A fitted model's guesses (not simulated directly):

ML-DFT-r2SCAN run on tetragonal Gd2CoAl4Sn2 in #139 finished: largest atomic moment = 7.3 μB
ML-r2SCAN shifted to the HSE06 gap run on PbTm2S4 in Pnma finished: refractive index at 589 nm (along c) = 2.80
ML-DFT-r2SCAN run on monoclinic TlPdPO4 in #15 finished: gap slope with pressure = -23 meV/GPa
ML-DFT-r2SCAN run on monoclinic Ba4Au2Si in #12 finished: plasmonic quality −ε1/ε2 at 633 nm = 0.16
ML-r2SCAN+rVV10 run on triclinic Li2Mo3Se4 in #2 finished: hydrostatic bulk modulus = 50 GPa
ML-r2SCAN+rVV10 run on rock-salt ThSe(100) deposited on cubic GaAs(110), coincidence cell 2 finished: shortest distance across = 2.90 Å
ML-r2SCAN+SOC run on tetragonal SrThSb2S8 in #135 finished: r2SCAN gap with the coupling = 1.81 eV
ML-r2SCAN+SOC run on trigonal Si2Se3 in #147 finished: valence spin splitting = 0.00 meV
ML-DFT-HSE06 run on Mn2Sb3Te3 in Pnma, (201) surface, from the bulk band edges finished: electron affinity = 4.10 eV
ML-r2SCAN+U shifted to the HSE06 gap run on orthorhombic YCrGeO5 in #55 finished: birefringence at long wavelengths = 0.051
ML-r2SCAN+rVV10 run on Cs4Rb2Ti3Te9 in Cm finished: hole density of states mass = 2.08 m_e
ML-r2SCAN with HSE06 band edges run on Mg5Ga2 on a 4H-SiC(0001) substrate (remark: this method failed a lab check) finished: hole barrier = 1.99 eV
ML-DFT-r2SCAN run on tetragonal Zr2Sc2ZnCuN2 in #131 finished: interband ε2 (1.5 eV) = 18.0
ML-DFT-r2SCAN run on tetragonal Ca2Li3PtFe4 in #115 finished: reflectance (450 nm) = 52.3 %
ML-DFT-r2SCAN run on rhombohedral Sr2Zr7O16 in #148 finished: hole mass (in the ab plane) = 3.5 m_e
ML-r2SCAN+rVV10 run on tetragonal Ti3Ge(100) deposited on Ta3Au(100) (Pm-3n), coincidence cell 2 finished: contact potential = -0.66 eV
ML-DFT-r2SCAN run on rhombohedral Zr4Ga3Fe3Ni2 in #166 finished: Young's modulus = 191 GPa
ML-DFT-r2SCAN run on orthorhombic Sr2NpN3 in #36 finished: cohesive energy = 4.92 eV/atom
ML-r2SCAN+rVV10 run on Ba2B2S5 in Cmcm finished: hole density of states mass = 2.88 m_e
ML-r2SCAN+U shifted to the HSE06 gap run on triclinic Na2CuGaF7 in #2 finished: birefringence at long wavelengths = 0.029
ML-r2SCAN+rVV10 run on monoclinic CsRbSiTeSeS in #12 finished: hole density of states mass = 2.70 m_e
ML-DFT-HSE06 run on rhombohedral RhScO3 in #167 finished: volume = 10.9 Å³/atom
ML-DFT-r2SCAN run on amorphous Zr0.62Nb0.17Si0.09B0.12 (remark: a learned potential made the glass) finished: mean bond length = 3.031 Å
ML-r2SCAN+rVV10 run on monoclinic C9H4N3OSTl in #14 finished: distance to the next conduction band = 0.00 eV
ML-DFT-r2SCAN run on tetragonal CaPdGe2 in #129 finished: absorption of a small sphere in water (400 to 700 nm) = 25.7 μm²/μm³
ML-r2SCAN+rVV10 run on monoclinic KAuBr4 in #14 finished: widest phonon gap = 51 cm-1
ML-DFT-r2SCAN run on tetragonal Li2ZrWN4 in #129, neutral vacancy on the zirconium sublattice, Zr-rich conditions finished: unrelaxed formation energy = 13.5 eV
ML-DFT-r2SCAN run on tetragonal Sm2Pt3InSn4 in #115 finished: lowest plasmon = 13.6 eV
ML-DFT-r2SCAN run on tetragonal La15Al15Ni3Ge10Ir2 in #82 finished: cohesive energy = 4.78 eV/atom
ML-r2SCAN+U run on trigonal Ba3Co3(WO6)(PO4)2 in #150 finished: vibrational free energy (298 K) = 37 meV/atom
ML-DFT-r2SCAN run on orthorhombic YCuAl in #62 finished: highest plasma frequency = 4.03 eV
ML-r2SCAN+rVV10 and r2SCAN run on trigonal ZrW2O8 in #164 finished: mean longitudinal polar phonon = 71.6 meV